These calculated values have been blurred a little, so none is exact.

The approximate HSE06 + spin-orbit coupling data give the CBO (Al0.5625Ga0.4375As0.3125P0.6875 relative to Al0.5Ga0.5P) for the AlxGa1−xP (x = 0.5)/Al0.5625Ga0.4375As0.3125P0.6875 heterojunction on GaP(001) as about -0.38 eV.
As for a PtIn2 contact on InP(001) (remark: this method failed its lab check), the barrier height ΦBn with approximate r2SCAN with HSE06 band edges comes out at 0.59 eV.
The approximate HSE06 hybrid DFT pair binding energy (energy cost of separating the pair) for Fermi level at the valence band maximum for the vacancy–Zn complex (VGa–ZnGa) in IGZO (#10, an ordered alloy) (remark: the host may rearrange around Zn_Ga–v_Ga(+2); Zn_Ga–v_Ga(+2) has rearranged away from the named sites; the host may rearrange around v_Ga(0); v_Ga can rearrange into a lower defect) is 1.61 eV.
Approximate r2SCAN meta-GGA | the N–F complex (NO–FO) in bixbyite indium oxide (#206) | (3+/2+) charge transition level above the VBM | 0.1 eV
With exchange and correlation described by approximate PBE0, the metastable (4+/3+) charge transition level above the VBM for N replacing O (NO) in o-hafnium oxide (#29) is 1.29 eV.
Turning to a vertical HfSe2/SnS heterostructure of monolayers (remark: this method failed a lab check: barrier for holes), the approximate r2SCAN+rVV10 with HSE06 band edges VBO (SnS relative to HfSe2) amounts to 0.60 eV.
System: a Ca2N contact to MoSi2N4 monolayer; functional: approximate r2SCAN+rVV10; unrelaxed work of separation W_sep: 0.63 J/m².
System: C on N's site next to interstitial H in beta-Si3N4 (P63/m); functional: approximate HSE06 hybrid DFT; metastable (2+/+) charge transition level above the VBM: about 0.58 eV.
The predicted metastable (0/-) charge transition level above the VBM for the H–La complex (H_{i}–La_{Zr}) in monoclinic zirconia, using approximate HSE06 hybrid DFT, is about 5.74 eV.
The approximate r2SCAN+rVV10 with HSE06 band edges result for the barrier height ΦBp of the body-centered cubic W(111)/hexagonal BN(0001) contact (remark: this method failed a lab check: a barrier's change between two metals on one substrate) is about 2.6 eV.
The approximate HSE06 hybrid DFT prediction for the energy of segregation to the interface from within Si0.75Ge0.25 of Bi in place of Ge or Si at the interface of Si0.75Ge0.25 on Si(001) (1.69×10¹⁴ per cm²) (remark: the alloy is an ordered stand-in) is -0.01 eV.
In approximate r2SCAN meta-GGA, the (+/0) charge transition level above the VBM associated with the vacancy–Zr complex (VO–ZrY) in cubic yttrium oxide is 3.57 eV.
Property: energy of segregation to the interface from within GaAs; system: Se substituting for As at the AlAs/GaAs(001) heterointerface (1.56×10¹⁴ per cm²); approximate r2SCAN meta-GGA value: -0.11 eV.
Here the VBO (PtP2 relative to Al2O3) for PtP2(100)/monoclinic Al2O3(100) is given by approximate r2SCAN+rVV10 with HSE06 band edges as 1.07 eV.
Property: vacancy formation energy (Evf); system: Ti migration by the vacancy mechanism in Nb (Im-3m, bcc, on Nb's site, paired with a vacancy of Nb); approximate r2SCAN meta-GGA value: about 2.61 eV.
When a Sn-vacancy complex (VSi–SnSi) in silicon is treated with approximate HSE06 hybrid DFT, the pair binding energy (energy cost of separating the pair) for Fermi level at the valence band maximum is 1.25 eV.
The value we adopt for the approximate HSE06 (Ansatz, on a learned potential's structure, mesh ang: 24) segregation energy per defect of a Σ11(113) grain boundary in iridium with silicon replacing the host atom at the small-volume site is -0.22 eV.
As for Hf on Y's site next to a vacancy of O in cubic Y2O3 (Ia-3), the pair binding energy (energy cost of separating the pair) for neutral pair from neutral constituents with approximate HSE06 hybrid DFT comes out at about 0.15 eV.
